ML-r2SCAN gives YNiC<sub>2</sub> (Amm2) an electron-phonon resistivity at 300 K of 67 μΩ·cm.
ML-r2SCAN gives La<sub>3</sub>CrTi (C2/c) an electron-phonon resistivity at 300 K of 193 μΩ·cm.
ML-PBEsol predicts that Y<sub>2</sub>ScIr<sub>2</sub> (C2/m) has an electron-phonon resistivity at 300 K of 62 μΩ·cm.
ML-PBEsol gives Y<sub>4</sub>ZrIn<sub>5</sub> (P4/mmm) an electron-phonon resistivity at 300 K of 33.7 μΩ·cm.
ML-r2SCAN gives Ga<sub>6</sub>As<sub>3</sub>Pt<sub>2</sub>Rh<sub>3</sub> (P3<sub>1</sub>) an electron-phonon resistivity at 300 K of 57 μΩ·cm.
ML-r2SCAN gives Y<sub>4</sub>GeBiSe<sub>2</sub> (P2/m) an electron-phonon resistivity at 300 K of 25.5 μΩ·cm.
ML-r2SCAN gives DyCo2Cu5Ir (P4, #75) an electron-phonon resistivity at 300 K of 23.2 μΩ·cm.
ML-PBEsol + spin-orbit coupling gives Ca<sub>4</sub>Zr<sub>8</sub>Cu<sub>4</sub>AgIr (I422) an electron-phonon resistivity at 300 K of 115 μΩ·cm.